Machine-learning estimates, not calculations

surrogate r²SCAN+rVV10 predicts that a cubic MgAg(100)/cubic strontium sulfide (100) junction (remark: this method failed a lab check: work of separation) has an ideal work of separation of 0.6 J m⁻².
surrogate r²SCAN+rVV10 predicts that a tetragonal Cs₂HgO₂(001)/cubic beryllium sulfide (110) junction has an ideal work of separation of 0.3 J m⁻².